Estimates, from a fitted model

For each compound: ML-estimated highest optical mode frequency [cm⁻¹]; ML-estimated Debye temperature [K]; ML-estimated tensile modulus [GPa]; ML-estimated atomic volume Ω [Å³ per atom]
NiRbI3: 209 120 18.6 35.3
AuGa2Ca: 224 270 95 19.93
Zn3Pr4Te16: 182 200 58 30.3
KBeAu0.18H2.82: 1775 350 32.7 14.06
RbONbN: 864 290 112 17.19
NaBa2ClO6: 843 360 90 14.08
indium oxyiodide: 573 180 44.2 24.8
Sm3WBr3O6: 747 290 111 16.47
MoAgNbO6: 966 300 79 12.81
EuOC2: 1316 320 99 14.23
VFeTe2S8: 456 240 41.6 22.2
FeH6C6Te2N4: 3172 210 18.6 14.39
Zn1.8Co0.2FeSbO6 (space group R3): 723 520 201 10.72
Al2Mn2O5: 715 630 203 10.22
Nd1.2Sr0.8NiO4: 637 390 166 12.80
BiLiCs2Cl6: 291 170 26.2 30.3
ZnSb2F8: 588 250 43.4 15.01
K4HgMn2: 200 140 13.0 40.2
LaBeHgCu: 372 200 67 19.48
nickel dioxide: 653 470 136 9.76
MnN2: 1319 490 143 10.95
AlBaH2O2F3: 2135 380 78 11.26
ScYbO3: 660 500 225 12.00
N6OPr4: 872 370 166 14.89
ReAgSe4: 284 170 48.5 22.0
VCsAs2S7: 500 190 24.7 25.5
BiAsPbS4: 357 190 42.6 24.2
ordered Li1.5K0.5Se: 365 310 45.3 21.5
Yb(NiSb3)4: 234 250 111 22.6
Tb4S3N2: 481 290 106 21.4
iron(III) iodide (space group P6_3/mcm): 213 120 20.2 35.7
As2PdS6: 444 220 37.6 21.3